Neural-network predictions (not simulated directly).

| crystal | space group | case | theory | remark | result |
|---|---|---|---|---|---|
| Ga8As7P | F-43m | silicon-for-arsenic substitution, at the chemical potential limit most favorable to the defect | ML-r²SCAN with HSE06 band edges | further charges may be stable | formation energy (E_F = E_g/2) 0.16 eV |
| W11Zn12TeO48 | C2 | - | ML-DFT-r2SCAN | - | B_0 152 GPa |
| Sb(0001)/HfS3(001) contact | - | - | ML-r²SCAN+rVV10 with HSE06 band edges | this method failed a lab check | n-type barrier height 0.13 eV |
| Ho(10-10)/Y3GaO6(110) contact | - | - | ML-r²SCAN+rVV10 with HSE06 band edges | this method failed a lab check; 4f levels left out | n-type barrier height 1.02 eV |
| Co2Si(100)/orthorhombic perovskite BaTiO3(100) interface, fit 2 | - | - | ML-r²SCAN+rVV10 | this method failed a lab check | work of separation 2.63 J/m^2 |
| a-S-Te-Zr (37 at.% Te and 8 at.% Zr, balance S) | - | - | ML-r²SCAN with HSE06's shift | a learned potential made the glass; this method failed a lab check | predicted Tauc gap 0.83 eV |
| GaMn3C2(30-31) slab | P6_3/mmc | - | ML-DFT-r2SCAN | - | work function φ 4.36 eV |
| Al9La6H5O25 | P2_1/m | - | ML-DFT-r2SCAN | - | predicted electronic band gap 4.80 eV |
| Ga2S3 | P6_1 | zinc-for-gallium substitution, at the chemical potential limit most favorable to the defect | ML-r²SCAN with HSE06 band edges | further charges may be stable | formation energy (E_F = E_g/2) 0.30 eV |
| Cu4MgLa5(104) slab | P4/mmm | - | ML-DFT-r2SCAN | - | work function φ 2.93 eV |
| CaLaAgSeS2 | R3m | - | ML-DFT-r2SCAN | - | ion-clamped dielectric constant 5.91 |
| Pt10Ba5O14(210) slab | Pm-3m | - | ML-DFT-r2SCAN | - | work function φ 3.66 eV |
| Y2TiO7 | P2_12_12_1 | - | ML-r²SCAN+rVV10 | - | predicted electronic band gap 2.99 eV |
| NiIn3 | Pnma | (100) surface | ML-RPBE | - | adsorption energy of atomic nitrogen at the GGA-RPBE level 1.02 eV |
| Th3PN3(11-23) slab | R-3 | - | ML-DFT-r2SCAN | - | surface energy γ 0.94 J/m^2 |
| Os2Mo | C2/m | - | ML-DFT-r2SCAN | - | mean linear CTE at 300 K 5.6 10⁻⁶/K |
| a-Te-Ge-Ga (10 at.% Ge and 6 at.% Ga, balance Te) | - | - | an ML model of a learned potential | - | mass density (ρ) 5.51 g/cm^3 |
| c-BN(001) with a La overlayer | - | - | ML-r²SCAN with HSE06 band edges | this method failed a lab check | n-type barrier height 3.59 eV |
| single-layer SnSe2/NiTe2 interface | - | - | ML-r²SCAN+rVV10 | - | rigid work of separation 0.32 J/m^2 |
| Fe6MnBa7Cl34 | C2/m | - | ML-r²SCAN+U | without LO-TO splitting | highest optical phonon frequency at Γ 366 cm⁻¹ |
| amorphous ZrO2 with a crystalline MoW overlayer, with 7 O/nm² at the interface | - | - | ML-DFT-r2SCAN | a learned potential made the glass | unrelaxed work of adhesion 2.81 J/m^2 |
| MoZnTi2O6 | P1 | - | ML-DFT-HSE06 | - | predicted electronic band gap 1.63 eV |
| P6/mmm LaZn5(0001) on P42/mnm MgF2(101), fit 2 | - | - | ML-r²SCAN+rVV10 with HSE06 band edges | this method failed a lab check | n-type barrier height 2.67 eV |
| SnTlF3 | Cmmm | - | ML-DFT-HSE06 | - | ion-clamped dielectric constant 3.49 |